# ML estimates for materials that may not exist (not first-principles results)

We ran ML-r2SCAN with HSE06 band edges on a Fe substitutional on Be in ZnBe3Se4 in R3m (remark: further charges may be stable) and found that its trap level Et − Ev (+/0) is 0.50 eV.
When N vacancy diffusion in Zr5N6 in P6_3/mcm (path: the easiest) is calculated with ML-r2SCAN on a learned potential's paths, the Em is 2.75 eV.
We ran ML-r²SCAN on Y5ScAl4 in P4/mmm and found that its plasma frequency ωp is 2.65 eV.
When Ca and Si on each other's sites in Ca2SiO4 (dicalcium silicate) in Pc (charge: 0) is calculated with ML-r2SCAN+U, the total energy change on exchanging the positions of two nearby atoms is 4.61 eV.
When the Y3ReO(110) surface in Pm-3m is calculated with ML-r²SCAN, the vacuum work function is 2.69 eV.
When Pt2NiFe9 in P4/mmm is calculated with ML-r²SCAN, the formation energy is -0.12 eV atom⁻¹.
We ran ML-r2SCAN and HSE06 on CuGeS3 in P21/c and found that its electronic dielectric constant is 6.19.
When Ca2TaMoO6 in P21/m is calculated with ML-r²SCAN, the incompressibility is 176 GPa.